ML-r2SCAN predicts that the (112) facet of lanthanum arsenate (LaAsO4) in Cmcm has an ionization potential of 7.13 eV.
ML-r²SCAN+rVV10 gives MgPbMo2O8 in I-4 a bulk modulus of 92 GPa.
ML-r2SCAN gives neutral V_C in Sc2MnC3 in Pnma (C-rich) a formation energy of 0.52 eV.
ML-r2SCAN gives a LaGe/InAlP2(001) Schottky contact an interface energy of -0.63 J/m².
ML-DD-RSH-CAM gives Mg_Te in Cu2MgGeTe4 in I-42m (remark: further charges may be stable) a transition level above valence band (+1/0) of 0.63 eV.
ML-HSE06 gives TlCu2I3 in Cmcm an electronic permittivity of 5.26.
ML-r²SCAN+rVV10 with HSE06 band edges gives monolayer GeS on Pt(111) (remark: this method failed a lab check) an electron barrier of 1.17 eV.
ML-r²SCAN+rVV10 gives LiMn2Cu3Te3 in Cm a mean electron effective mass of 1.25 electron masses.
ML-r²SCAN+rVV10 gives amorphous Zn84Sn16 oxide (remark: a learned potential made the glass) a Young's modulus of 100 GPa.
ML-r²SCAN+rVV10 with HSE06 band edges gives R-3c TeO3(01-12) on P21/c TaON(100) a valence offset (film less substrate) of -1.56 eV.
ML-HSE06 predicts that CsErS2 in R-3m has an electronic permittivity of 4.51.
an ML model of a dielectric-dependent hybrid+SOC predicts that Sr0.5Ca0.5Hf0.25Sn0.75O3/PbZr0.5Ti0.5O3, (001) orientation, at the in-plane lattice constant of BaSn0.5Ge0.5O3 (remark: this method failed a lab check) has a hole barrier from the first layer into the second of -1.60 eV.
ML-r²SCAN+rVV10 with HSE06 band edges predicts that a ZnTe(110)/cubic GaN(110) heterostructure has a valence offset (film less substrate) of 1.39 eV.
ML-r2SCAN gives a TaV/amorphous HfO2 stack (remark: a learned potential made the glass) a unrelaxed work of separation of 3.52 J/m².
ML-HSE06 predicts that tilasite (CaMg(AsO4)F) has an electronic permittivity of 2.73.
ML-RPBE gives the (0001) surface of La2SeS in R-3m an adsorption energy of N by RPBE of -1.11 eV.
ML-r²SCAN+rVV10 gives Nb3Se4(10-10) with a TiC(100) overlayer (remark: this method failed a lab check) a work of separation of 1.36 J/m².
ML-r²SCAN+rVV10 gives P-43m Cu3NbS4(100) on I4/mmm BaO2(001) (remark: this method failed a lab check) a work of separation of 0.71 J/m².
ML-r²SCAN with HSE06 band edges predicts that a LaS/Si(110) Schottky contact (remark: this method failed a lab check) has an electron barrier of 0.68 eV.
ML-r2SCAN gives Si4SnGe7 in C2/m (remark: without LO-TO splitting) a highest zone-center phonon frequency of 436 cm⁻¹.
ML-r2SCAN predicts that Rb2Zn(SeO3)2 in R-3m has a formation energy of -1.41 eV per atom.
ML-HSE06 gives O vacancy in KLi4TaO5 in P-1 (remark: further charges may be stable) a transition level above valence band (+1/0) of 3.84 eV.
ML-r²SCAN+rVV10 with HSE06 band edges predicts that the Ta(110)/Ti-terminated CaTiO3(010) interface has an electron barrier of 0.28 eV.
ML-r²SCAN+rVV10 predicts that amorphous La0.39B0.38Sr0.23Ox (remark: a learned potential made the glass) has a formation energy of -3.29 eV/atom.